Estimates, from a fitted model

Columns: ML-estimated indentation hardness [GPa]; ML-estimated formation enthalpy [eV/at.]; ML-estimated θ_D [K]; ML-estimated linear thermal expansion coefficient [10⁻⁶/K]; ML-estimated atomic volume Ω [Å³/atom]
TeAg2Si1.78Ge0.22 = 2.32, -0.07, 206, 14.4, 22.1
RhZrS3 = 3.63, -1.2, 314, 10.0, 18.59
TiHfZrTaMoN5 = 17.3, -1.5, 552, 7.7, 10.92
AlBPd = 9.7, -0.43, 405, 10.1, 12.10
ZnLu2S4 = 3.89, -1.9, 272, 7.9, 22.7
Ni12Lu = 3.17, -0.17, 402, 12.1, 11.98
MnEu4O7 = 8.5, -3.2, 372, 9.1, 13.61
Hf0.9Zr0.1B2 = 20.3, -1.1, 726, 5.9, 9.97
Ni6Sc2B = 9.0, -0.55, 439, 11.6, 12.01
Li0.02Mg1.98Sn0.24Ge0.76 = 4.48, -0.35, 440, 15.2, 22.6
Zn7NdO12 = 6.5, -1.6, 427, 10.6, 11.58
Nb3Sn0.75Mg0.25 = 6.3, -0.16, 246, 9.4, 18.48
Mo3Co5 = 9.9, -0.04, 455, 9.3, 12.34
Zr3AlC (Cmcm) = 7.7, -0.71, 441, 7.8, 17.92
Ni3LuB2 = 14.2, -0.53, 471, 10.0, 11.05
Ho2.1La0.9NbO7 = 8.3, -3.6, 432, 9.4, 13.64